Surrogate-model predictions

| formula | symmetry | system | theory | remark | result |
|---|---|---|---|---|---|
| wurtzite aluminum nitride | - | defect pair of Cl at the N position and interstitial Ni | ML-hybrid DFT (HSE06) | shallow levels aren't counted | charge-state transition level (+1/+2) referenced to the VBM 4.05 eV |
| molybdenite (molybdenum(IV) sulfide) | #194 | defect pair of O at the S position and Se at the S position | estimated hybrid DFT (HSE06) | - | binding energy of the complex (O_{S}^{0} + Se_{S}^{0} → (O_{S}-Se_{S})^{0}, isolated defects minus complex) 0.01 eV |
| 4H-silicon carbide | - | defect pair of Mn at the C position and Se at the Si position | estimated hybrid DFT (HSE06) | shallow levels aren't counted | charge-state transition level (+2/+3) referenced to the VBM 0.38 eV |
| zirconium oxide (ZrO2) | #137 | Be interstitial migration, tetragonal, q=+2 | surrogate hybrid DFT (HSE06) | - | migration barrier 1.14 eV |
| hexagonal gallium(III) nitride | - | defect pair of Mn at the Ga position and interstitial Na | estimated hybrid DFT (HSE06) | - | binding energy of the complex (E_F at midgap, isolated defects minus complex) 0.67 eV |
| zinc blende SiGe | - | defect pair of interstitial Fe and interstitial Mn, ordered mixed crystal | ML-estimated hybrid DFT (HSE06) | shallow levels aren't counted | charge-state transition level (+1/+2) referenced to the VBM 0.22 eV |
| monoclinic hafnium dioxide | #14 | defect pair of a vacancy on the O sublattice and interstitial vanadium | ML-estimated hybrid DFT (HSE06) | shallow levels aren't counted | charge-state transition level (+2/+3) under the CBM 2.57 eV |
| IGZO (InGaZnO4) | #10 | vanadium interstitial migration, ordered crystalline, q=+3 | ML-DFT (r2SCAN) | - | migration barrier 1.32 eV |
| corundum (aluminium oxide) | - | defect pair of Cl at the O position and interstitial Li | ML-predicted hybrid DFT (HSE06) | - | binding energy of the complex (Cl_{O}^{+1} + Li_{i}^{-1} → (Cl_{O}-Li_{i})^{0}, isolated defects minus complex) 1.34 eV |
| diamond cubic silicon | - | defect pair of a substitutional Ag dopant and a substitutional Sb dopant | ML-estimated hybrid DFT (HSE06) | shallow levels aren't counted | charge-state transition level (0/+1) under the CBM 0.79 eV |
| calcium fluoride (CaF2) | #225 | vacancy-mediated Be diffusion on the Ca sublattice, fluorite-type, q=-2 | estimated DFT (r2SCAN) | - | migration barrier 1.49 eV |
| A-type lanthanum(III) oxide | - | defect pair of Sc at the La position and Si at the La position | ML-predicted hybrid DFT (HSE06) | - | binding energy of the complex (Sc_{La}^{+1} + Si_{La}^{+1} → (Sc_{La}-Si_{La})^{+2}, isolated defects minus complex) 0.36 eV |